Estimated by a model fitted to DFT

[ML-hybrid DFT (HSE06)] corundum (aluminum oxide), W-Ta pair (W_{Al}–Ta_{Al}): binding energy Eb (energy released on pairing) for Ta_{Al}^1- + W_{Al}^2- → (Ta_{Al}-W_{Al})^3- = 1.66 eV
[estimated hybrid DFT (HSE06)] HfO2 [Pca21], Se on O's site next to Si on Hf's site (remark: shallow levels aren't counted): charge-state transition level (2+/4+) referenced to the VBM = 1.44 eV
[ML-DFT (r2SCAN)] La2O3 (lanthana) [P-3m1, no. 164], Zr_{i} diffusion, hexagonal, q=+4: migration barrier = 1.74 eV
[ML-estimated hybrid DFT (HSE06)] 4H-silicon carbide, In-F pair (In_{Si}–F_{C}): binding energy Eb (energy released on pairing) for neutral defects = 4.26 eV
[estimated hybrid DFT (HSE06)] GaAs (gallium arsenide), Zr-Ca pair (Zr_{Ga}–Ca_{Ga}): binding energy Eb (energy released on pairing) for EF at midgap = 0.3 eV
[ML-DFT (r2SCAN)] TiC (titanium carbide) [Fm-3m, no. 225], diffusion of Ti-site W via Ti vacancies, rock-salt: migration barrier = 5.59 eV
[ML-predicted hybrid DFT (HSE06)] cubic scandia, Fe-Zr pair (Fe_{i}–Zr_{Sc}) (remark: shallow levels aren't counted): charge-state transition level (0/1+) under the CBM = 0.7 eV
[ML-hybrid DFT (HSE06)] beta-gallium(III) oxide, Zn-Cd pair (Zn_{Ga}–Cd_{Ga}): binding energy Eb (energy released on pairing) for neutral defects = 0.47 eV
[estimated hybrid DFT (HSE06)] AlN (aluminum nitride), Li-Fe pair (Li_{i}–Fe_{Al}) (remark: shallow levels aren't counted): charge-state transition level (0/1+) referenced to the VBM = 2.45 eV
[ML-DFT (r2SCAN)] GeO2 [P3121], Ag migration by the interstitial mechanism, α-quartz, charge +2: migration barrier = 0.25 eV
[ML-predicted hybrid DFT (HSE06)] beta-silicon nitride, Sn-Sn pair (Sn_{Si}–Sn_{Si}): binding energy Eb (energy released on pairing) for neutral defects = -0.18 eV
[ML-estimated hybrid DFT (HSE06)] InGaZnO4 [P2/m], Al on Ga's site next to interstitial Li, an ordered alloy: binding energy Eb (energy released on pairing) for neutral defects = 0.02 eV
[ML-predicted hybrid DFT (HSE06)] ZnTe (zinc telluride), H-Cu pair (H_{i}–Cu_{i}) (remark: shallow levels aren't counted): charge-state transition level (0/2+) referenced to the VBM = 0.67 eV
[surrogate DFT (r2SCAN)] CdTe [F-43m], Se migration by the vacancy mechanism, zinc-blende, on Te's site, paired with a vacancy of Te, charge +2: migration barrier = 1.22 eV
[ML-predicted hybrid DFT (HSE06)] hafnon (hafnium silicate), N-C pair (N_{O}–C_{O}): binding energy Eb (energy released on pairing) for C_{O}^2- + N_{O}^1- → (C_{O}-N_{O})^3- = -0.57 eV
[estimated hybrid DFT (HSE06)] GaSb (gallium antimonide), Fe-Cl pair (Fe_{Ga}–Cl_{Sb}) (remark: shallow levels aren't counted): charge-state transition level (0/1+) under the CBM = 0.14 eV